Estimates for ideal, clean interfaces

Compound  Functional  Remark  Result
ZrRu (111) (Pm-3m) on a FeP2 (101) (Pnnm) substrate  ML-r2SCAN+rVV10  this method failed a lab check: work of separation  ideal work of separation (W_sep) 4.19 J/m2
P41212 Ti5Si4(001) on Pnma NiSi(011)  ML-r2SCAN+rVV10  -  ideal work of separation (W_sep) 3.41 J/m2
Pm-3m VTc(110) on Fd-3m ZnGa2O4(110)  ML-r2SCAN+rVV10  this method failed a lab check: work of separation  ideal work of separation (W_sep) 2.15 J/m2
CuAu(101) on LiAlO2(100) (γ-LiAlO2 structure)  ML-r2SCAN+rVV10  this method failed a lab check: a work of adhesion's change between two substrates  separation work 0.54 J/m2
Pd4S (100) (P-42_1c) on a LaTaO4 (100) (P2_1/c) substrate  ML-r2SCAN+rVV10  this method failed a lab check: work of separation  ideal work of separation (W_sep) 1.18 J/m2
Pm-3m RuAl(110) on Pm-3m SrTl(111)  ML-r2SCAN+rVV10  -  ideal work of separation (W_sep) 2.09 J/m2
C2/c Cu6Sn5(110) on Fm-3m ErSb(100)  ML-r2SCAN+rVV10  -  ideal work of separation (W_sep) 1.26 J/m2
ZrB12 (111) (Fm-3m) on a LaAlO3 (10-11) (R-3c) substrate  ML-r2SCAN+rVV10  this method failed a lab check: work of separation  ideal work of separation (W_sep) 1.71 J/m2
P3221 SiO2(10-10) on P-3m1 Cs2PtC2(11-20)  ML-r2SCAN+rVV10  -  ideal work of separation (W_sep) 1.41 J/m2
YSi (001) (Cmcm) on a Pd (100) (Fm-3m) substrate  ML-r2SCAN+rVV10  -  ideal work of separation (W_sep) 3.91 J/m2
Hf2Te (001) (C2/m) on a CaAg (010) (Cmcm) substrate  ML-r2SCAN+rVV10  -  ideal work of separation (W_sep) 0.96 J/m2
Ni3Se2 (01-12) (R32) on a BaPbO3 (121) (Imma) substrate  ML-r2SCAN+rVV10  this method failed a lab check: work of separation  ideal work of separation (W_sep) 1.08 J/m2
NbN (100) (Fm-3m) on a VRh3 (100) (Pm-3m) substrate  ML-r2SCAN+rVV10  -  ideal work of separation (W_sep) 3.59 J/m2
Ti5Si4 (100) (P4_12_12) on a Tl (10-11) (P6_3/mmc) substrate  ML-r2SCAN+rVV10  -  ideal work of separation (W_sep) 1.8 J/m2
In (101) bonded to polar orthorhombic hafnia-type HfO2 (210)  ML-r2SCAN+rVV10  this method failed a lab check: a work of adhesion's change between two substrates  separation work 0.78 J/m2
MoSi2 (110) (I4/mmm) on a CaAg (010) (Cmcm) substrate  ML-r2SCAN+rVV10  -  ideal work of separation (W_sep) 2.03 J/m2
SiTe2 (10-10) (P-3m1) on an Ag2BaS2 (0001) (P-3m1) substrate  ML-r2SCAN+rVV10  this method failed a lab check: work of separation  ideal work of separation (W_sep) 0.43 J/m2
PdSb2 (100) (Pa-3) on a LaSF (001) (P4/nmm) substrate  ML-r2SCAN+rVV10  this method failed a lab check: work of separation  ideal work of separation (W_sep) 0.47 J/m2
ScRh3 (110) (Pm-3m) on a MgWO4 (010) (P2/c) substrate  ML-r2SCAN+rVV10  this method failed a lab check: work of separation  ideal work of separation (W_sep) 1.18 J/m2
Pbcn CaNb2O6(100) on Pm-3m TlBr(110)  ML-r2SCAN+rVV10  -  ideal work of separation (W_sep) 0.93 J/m2
Nb3Al2C (100) (P4_132) on a Nb3B2 (100) (P4/mbm) substrate  ML-r2SCAN+rVV10  -  ideal work of separation (W_sep) 4.29 J/m2
C2/c BiVO4(11-1) on P63mc CdS(11-20)  ML-r2SCAN+rVV10  -  ideal work of separation (W_sep) 0.5 J/m2
Ru (0001) bonded to Sr-terminated SrMoO3 (001)  ML-r2SCAN+rVV10  this method has passed no lab check, and failed one on pairs that react  separation work 1.41 J/m2
Ama2 Sr2SnS4(100) on Fm-3m SrF2(110)  ML-r2SCAN+rVV10  -  ideal work of separation (W_sep) 0.63 J/m2
Pt3Te4 (0001) (R-3m) on a SrZn2P2 (0001) (P-3m1) substrate  ML-r2SCAN+rVV10  this method failed a lab check: work of separation  ideal work of separation (W_sep) 0.8 J/m2
Zr (0001) bonded to B-terminated Mo2B (001)  ML-r2SCAN+rVV10  this method has passed no lab check, and failed one on pairs that react  separation work 4.65 J/m2
Pm-3m LaSn3(110) on Pm-3m TiRe(110)  ML-r2SCAN+rVV10  -  ideal work of separation (W_sep) 2.99 J/m2
LuPd (100) (Pm-3m) on a SrTl (100) (Pm-3m) substrate  ML-r2SCAN+rVV10  -  ideal work of separation (W_sep) 2.22 J/m2
NdS (100) (Fm-3m) on a CuScO2 (11-22) (P6_3/mmc) substrate  ML-r2SCAN+rVV10  this method failed a lab check: work of separation  ideal work of separation (W_sep) 1.74 J/m2
Cu3Al (001) (Pmmn) on a LiPb (11-20) (R-3m) substrate  ML-r2SCAN+rVV10  -  ideal work of separation (W_sep) 1.72 J/m2
FeSn (10-10) (P6/mmm) on a La2Si2O7 (001) (P2_1/c) substrate  ML-r2SCAN+rVV10  this method failed a lab check: work of separation  ideal work of separation (W_sep) 1.06 J/m2
Al (111) bonded to MgF2 (100)  ML-r2SCAN+rVV10  this method failed a lab check: a work of adhesion's change between two substrates  separation work 0.25 J/m2